A fitted model's guesses for known or invented materials.

Calculations on orthorhombic CaIrO4 (Pnc2, orthorhombic) (300 K) with ML-DFT-r2SCAN yield a κL of 8.7 W/m·K. Calculations on trigonal Ho5Te2Se3I5 (P3m1, trigonal) (300 K) with ML-r2SCAN+rVV10 yield a κL of 1.59 W/m·K. With ML-r2SCAN+U, we obtain for CaTaWO6 (P42nm) (at 300 K) a κL of 5.9 W/m·K. Calculations on triclinic Cu2AsO4 (P-1, triclinic) (300 K) with ML-DFT-r2SCAN yield a κL of 2.06 W/m·K. With ML-DFT-r2SCAN, we obtain for In2(HPO3)3 (P63/m) (at 300 K) a κL of 1.34 W/m·K. With ML-DFT-r2SCAN, we obtain for tetragonal NaAuHfO3 (P-4, tetragonal) (300 K) a κL of 3.31 W/m·K. Calculations on tetragonal Eu2MnGe2O7 (P-42_1m, tetragonal) (300 K) with ML-r2SCAN+U yield a κL of 0.98 W/m·K. With ML-DFT-r2SCAN, we obtain for monoclinic Ca2BeN2 (P2_1/c, monoclinic) (300 K) a κL of 6.7 W/m·K.